Machine-learning estimates, not calculations

Formula; Symmetry; System; Theory; Remark; Result
zircon-type ZrSiO4; -; Cu_i-Li_i complex; ML-estimated HSE06; -; pair binding energy at total charge 0 1.07 eV
wurtzite GaN; P63mc; complex of Sr at a site normally held by Ga and substitutional Mn on the Ga site at nearest-neighbour separation; ML-predicted HSE06; -; defect-pair binding energy for Mn_Ga(-1) + Sr_Ga(-1) → Mn_Ga–Sr_Ga(-2) -0.4 eV
BN; F-43m; Co interstitial beside Sn substituting for B; ML-estimated HSE06; shallow levels aren't counted; transition level above valence band (+2/+1) 3.31 eV
baddeleyite-type HfO2; -; 1NN complex of the W_Hf substitutional defect with As occupying one O site; ML-predicted HSE06; shallow levels aren't counted; +1/0 charge-state transition energy above the VBM 3.34 eV
zinc-blende BAs; -; Y on the B sublattice with the Cu-on-B substitution as its nearest neighbour; ML-HSE06; -; binding energy of the -2 complex 0.16 eV
4H-SiC; -; nearest-neighbour configuration of one O atom in place of a host C atom and an interstitial K atom; ML-HSE06; -; binding energy (positive if they attract) (between neutral defects) 1.03 eV
rhombohedral LaAlO3; -; W atom occupying a La site beside Ti replacing a La atom; surrogate HSE06; -; association energy for Ti_La(-1) + W_La(-2) → Ti_La–W_La(-3) 0.47 eV
β-Ga2O3; -; 1NN complex of the Mo-on-Ga substitution with a single Be atom replacing Ga; ML-estimated HSE06; shallow levels aren't counted; transition level above valence band (0/-1) 3.6 eV
silicon; -; extra Li atom between lattice sites immediately neighbouring the Se-on-Si substitution; estimated HSE06; shallow levels aren't counted; energy of the +2/+1 transition below the conduction band bottom 0.96 eV
Cu2O; Pn-3m; 0 state of the interstitial Pt atom, cuprite; surrogate r2SCAN; -; migration energy 0.83 eV
cubic CaF2; -; O in place of one F atom beside an Al atom occupying a Ca site; ML-predicted HSE06; shallow levels aren't counted; location of ε(+1/0) above the valence band edge 3.32 eV
alpha-quartz SiO2; -; nearest-neighbor pair of a nitrogen interstitial and a vacant silicon site; estimated HSE06; shallow levels aren't counted; thermodynamic -2/-3 level above the valence band 5.75 eV
crystalline InGaZnO4, with Ga and Zn ordered in rows; -; As on Ga's site next to Li on Zn's site; ML-predicted HSE06; -; pair binding energy (As_Ga(+2) + Li_Zn(-1) → As_Ga–Li_Zn(+1)) 0.85 eV
cubic Y2O3; -; C_O-Ta_Y pair; ML-estimated HSE06; -; complex binding energy for total charge +2 1.28 eV
rutile SnO2; -; single H interstitial paired with C at a site normally held by O at nearest-neighbour distance; estimated HSE06; shallow levels aren't counted; depth of the +3/0 level below the CBM 0.75 eV
WSe2; -; As interstitial, q = 0, bulk 2H; ML-r2SCAN; -; energy barrier for diffusion (excluding formation) 0.98 eV
bulk 2H-MoS2; -; nearest-neighbour configuration of an interstitial Li atom and the Al-on-Mo substitution; ML-estimated HSE06; shallow levels aren't counted; 0/-1 thermodynamic level below the CBM 1.31 eV
wurtzite ZnO; P63mc; Fe_Zn-Se_O complex; ML-HSE06; -; binding energy in the neutral charge state 0.21 eV
monoclinic ZrO2; -; W at a site normally held by Zr next to substitutional Ba on the Zr site; ML-HSE06; shallow levels aren't counted; 0/-1 charge-state transition energy above the VBM 3.44 eV
ZrN; Fm-3m; Ga on the Zr site paired with a Zr vacancy, rock-salt; surrogate r2SCAN; -; rate-limiting migration barrier 3.81 eV
β-Si3N4; -; one Zr atom in place of a host Si atom and an interstitial H atom on neighbouring sites; surrogate HSE06; shallow levels aren't counted; -2/-3 level, VBM-referenced 5.54 eV
zinc-blende ZnSe; -; As substituting for Se in the first coordination shell of the Mn_i defect; surrogate HSE06; -; binding energy of the pair in charge state +1 1.3 eV
Y3Al5O12; Ia-3d; Br atom at an interstitial site, q = +1, garnet; ML-r2SCAN; -; migration barrier 1.08 eV
HfSiO4; I41/amd; complex of gallium replacing a hafnium atom and a Nb_Hf substitution; ML-HSE06; -; binding energy (positive if they attract) (Ga_Hf(-1) + Nb_Hf(-1) → Ga_Hf–Nb_Hf(-2)) -0.21 eV
HfZrO4; Pc; O interstitial paired with Sc substituting for Hf at nearest-neighbour distance, an ordered alloy; estimated HSE06; -; complex binding energy, Sc_Hf(0) + O_i(+2) → Sc_Hf–O_i(+2) 0.73 eV
fluorite CeO2; -; Sb on Ce's site next to Zn on Ce's site; surrogate HSE06; -; pair binding energy at total charge +1 0.52 eV
zinc-blende GaAs; -; Cl substituting for As next to an As vacancy; ML-predicted HSE06; -; binding energy (positive if they attract) (Cl_As(+2) + v_As(+1) → Cl_As–v_As(+3)) -0.14 eV
WS2; -; mobile interstitial Sn carrying total charge +2, bulk 2H; ML-estimated r2SCAN; -; rate-limiting migration barrier 1.41 eV
wurtzite AlN; -; C_Al substitution paired with S substituting for N; estimated HSE06; -; binding energy (attraction positive) for C_Al(-3) + S_N(+1) → C_Al–S_N(-2) 3.73 eV
rhombohedral LiTaO₃; -; vanadium diffusing interstitially, 3+ charge state; ML-DFT (r2SCAN); -; migration barrier 2.03 eV
bixbyite In2O3; -; phosphorus atom occupying an oxygen site next to a sodium atom at an interstitial site; ML-HSE06; shallow levels aren't counted; transition level above valence band (+6/+4) 1.08 eV
TaN; P-6m2; vacancy-mediated S_Ta (V_Ta partner), WC-type; surrogate r2SCAN; -; activation energy for migration 3.38 eV